We used a machine-learned model to estimate what the named method would give for every value below; these are not calculations or measurements. Some random noise has been added.

The ML-predicted HSE06 functional places the binding energy (positive if they attract) (between neutral defects) for N on O's site next to P on Zn's site in wurtzite ZnO (P63mc) at 3.4 eV.
Evaluating the binding energy E_b (> 0 is attractive) for neutral pair from neutral constituents for a bromine-on-arsenic substitution paired with a carbon-on-arsenic substitution in cubic BAs (No. 216) with ML-predicted HSE06 gives 2.1 eV.
In the case of substitutional Cd on the Si site paired with substitutional Au on the Hf site in zircon-type hafnium silicate, the association energy for neutral pair from neutral constituents (energy released on pairing) from ML-predicted HSE06 is 1.2 eV.
Note that the ML-predicted HSE06 binding energy (positive if they attract) (between neutral defects) for the H_O–Vac_N pair in sinoite (N2OSi2) is 0.69 eV.
The ML-predicted HSE06 binding energy (positive if they attract) (between neutral defects) for a complex of a zirconium substitutional on tin and gold in an interstitial position in cassiterite (SnO2) is about 0.27 eV.
For interstitial Al next to interstitial Na in β-Ga2O3 (C2/m), we find the ML-predicted HSE06 complex binding energy (neutral defects, energy cost of separating the pair) to be about 0.43 eV.
This section concerns the Fe$_{i}$–Se$_{S}$ pair in tungstenite (WS$_2$) (P6$_3$/mmc), whose association energy for neutral pair from neutral constituents (isolated defects minus complex) in ML-predicted HSE06 is 0.04 eV.
Within ML-predicted HSE06, the binding energy of the complex (isolated defects minus complex) for neutral pair from neutral constituents for the (Te_O–S_i) defect complex in A-La2O3 comes to 0.5 eV.
Density functional theory with ML-predicted HSE06 puts the pairing energy for neutral pair from neutral constituents (positive if bound) for a silver–aluminum defect pair (Ag_i–Al_i) in cassiterite (SnO2) at 0.0 eV.
At the ML-predicted HSE06 level, the binding energy E_b (neutral defects, positive if bound) for interstitial Ni next to interstitial S in zinc-blende GaSb (F-43m) is 1.21 eV.
ML-predicted HSE06 predicts the E<sub>bind</sub> for neutral pair from neutral constituents (> 0 is attractive) for a platinum–calcium defect pair (Pt<sub>Ga</sub>–Ca<sub>Ga</sub>) in beta-gallium oxide to be 1.08 eV.
The predicted binding energy (positive if they attract) (between neutral defects) for Sb on O's site next to interstitial Hf in wurtzite BeO (P63mc), using ML-predicted HSE06, is 5.11 eV.
Method: ML-predicted HSE06; property: binding energy (positive if they attract) (between neutral defects); structure: a defect pair of an antimony-on-fluorine substitution and a lithium-on-calcium substitution in cubic CaF<sub>2</sub>; value: 3.8 eV.
Going by ML-predicted HSE06, the pair binding energy for neutral defects (positive = bound) for C on O's site next to S on O's site in theta-Al2O3 (C2/m) should be -0.29 eV.
The ML-predicted HSE06 value of the association energy for neutral defects (energy released on pairing) for the Be_Si-Bi_O associate in zircon-type hafnium silicate is 6.5 eV.
Method: ML-predicted HSE06; property: pair binding energy (neutral defects, > 0 is attractive); structure: a vanadium-on-B substitution next to interstitial Nb in zinc-blende boron nitride; value: about 1.39 eV.
Method: ML-predicted HSE06; property: Eb for neutral pair from neutral constituents (positive means attraction); structure: a N dopant on an As site paired with a Te dopant on an As site (NAs–TeAs) in cubic boron arsenide; value: about 1.2 eV.
Using ML-predicted HSE06, we find that the pair binding energy for neutral defects (positive means attraction) for a defect pair of a Cr interstitial and a Cl interstitial (Cr$_\text{i}$–Cl$_\text{i}$) in 3C-SiC (F$\bar{4}$3m) is 1.8 eV.
